Approximate values: calculated results with some random noise added.

The approximate r²SCAN data give the pairing energy for S_O⁰ + Si_Hf²⁻ → (S_O–Si_Hf)²⁻ (positive means attraction) for the silicon–sulfur complex (SiHf–SO) in monoclinic HfO2 (P21/c, No. 14) (remark: some electrons of S_O–Si_Hf(-2) may be the host's own; some electrons of Si_Hf(-2) may be the host's own; a level of S_O–Si_Hf may be missing) as about 1.2 eV.
Note that the approximate r2SCAN+rVV10 with HSE06 band edges conduction band offset Ec(ZrSe2) − Ec(PdSe2) for a bilayer with ZrSe2 on top of PdSe2 is about -0.75 eV.
In the case of Al on Hf's site next to Si on Hf's site in monoclinic HfO2 (P21/c) (remark: some electrons of Al_Hf–Si_Hf(-3) may be the host's own), the metastable (3−/2−) CTL below the CBM from approximate HSE is about 0.6 eV.
The total energy with the impurity replacing Si in the first atomic layer of Si minus that with it at the main interface site obtained with approximate r²SCAN for the Si0.5Ge0.5/Si(001) heterostructure with an interfacial Ge or Si atom replaced by C (sheet concentration of 1.69×10¹⁴ atoms/cm²) (remark: the alloy is an ordered stand-in) is 0.06 eV.
[approximate r²SCAN] The energy of the highest-lying transition state in which the impurity atom moves for titanium-vacancy-assisted migration of titanium-site palladium in hcp Ti (P63/mmc, No. 194) is 0.95 eV.
